Surrogate-model predictions for real and hypothetical materials (not first-principles results).

At the ML-r2SCAN, over all directions level, SrAl2Tl2ZnS8 in P-1 shows a CBM effective mass of 0.5 m_e. At the ML-r2SCAN+rVV10 level, UH11S3O9 in P2_1/m shows a CBM effective mass of 17 m_e. According to ML-DFT (r2SCAN), Fr2Na9Zn2H15 in R-3m has a CBM effective mass of 0.6 m_e. According to ML-r2SCAN+rVV10, mercury dibromide in P4_2/mnm has a CBM effective mass of 0.3 m_e. According to ML-r2SCAN+rVV10, without spin-orbit coupling, over all directions, Mg31HgSe31 in P4mm has a CBM effective mass of 0.4 m_e. According to ML-HSE06 with spin-orbit coupling where it matters, Zn2SiO4 in I-42d has a CBM effective mass of 0.4 m_e. According to ML-DFT (r2SCAN), NaMn5O8 in P1 has a CBM effective mass of 1.9 m_e. According to ML-r2SCAN+rVV10, Sr9Y2O12 in Cmmm has a CBM effective mass of 0.6 m_e.